Approximate values from a learned model for possibly hypothetical materials.

When the (110) AlMg$_4$ surface (space group No. 12) is calculated with ML-DFT (r2SCAN), the ΔE$_{ads}$(OOH) at the r²SCAN level is 2.12 eV. When the (110) C$_3$Mo$_2$Th$_2$ surface (space group No. 12) is calculated with ML-RPBE, the OH adsorption energy (RPBE) is -2.05 eV. We ran ML-RPBE on the (111) MnPd$_6$Sn surface (space group No. 123) and found that its E$_{ads}$(N) from RPBE is 0.78 eV. We ran ML-RPBE on the (101) MgRh$_2$Y$_2$ surface (space group No. 127) and found that its E$_{ads}$(N) from RPBE is -0.83 eV. We ran an ML model of the study of adsorption in HSE06+D4 (starting from r2SCAN+rVV10's structures) on the (010) Al$_2$RhSe$_5$ surface (space group No. 63) and found that its ΔE_O* (HSE06+D4) is 2.24 eV. We ran ML-RPBE on Pd2DyC2 (211) (space group I4/mmm) and found that its E$_{ads}$(O) from RPBE is -0.84 eV. We ran ML-RPBE on the (100) GeNi$_5$Ti surface (space group No. 123) and found that its E$_{ads}$(C) from RPBE is 1.67 eV. We ran ML-BEEF-vdW, on RPBE's structures on the (010) surface of RuCu4Zn5 (space group Pmmm) and found that its E$_{ads}$(H) from BEEF-vdW is -0.19 eV. We ran an ML model of the study of adsorption in HSE06+D4 (starting from r2SCAN's structures) on the (001) surface of ZrNbSbO6 (space group P-1) and found that its ΔE_H* (HSE06+D4) is 0.48 eV. We ran ML-RPBE on the (221) Al$_2$CMo$_3$ surface (space group No. 213) and found that its E$_{ads}$(H) from RPBE is -0.77 eV. We ran an ML model of the study of adsorption in HSE06 (starting from r2SCAN's structures) on the (111) PdPt$_7$ surface (space group No. 225) and found that its HSE06 ΔE$_{ads}$(Cl) is -0.66 eV. When the (100) spinel Cr$_2$CuSe$_4$ surface is calculated with ML-DFT (r2SCAN), the energy of fluorine adsorption with the regularized-restored SCAN (r²SCAN) functional is -0.09 eV. We ran ML-DFT (r2SCAN) on the (150) surface of Sc2ZnN (space group Cmcm) and found that its energy of fluorine adsorption with the regularized-restored SCAN (r²SCAN) functional is -2.83 eV. When the (100) GeNiSiTeY$_5$ surface (space group No. 64) is calculated with ML-RPBE, the E$_{ads}$(O) from RPBE is -2.53 eV. We ran ML-DFT (r2SCAN) on the (31$\bar{2}$) C$_4$Fe$_3$NbTa surface (space group No. 12) and found that its energy of chlorine adsorption with the regularized-restored SCAN (r²SCAN) functional is -1.50 eV. We ran ML-RPBE on the (013) Fe$_5$GdP$_3$ surface (space group No. 62) and found that its E$_{ads}$(H) from RPBE is -0.76 eV.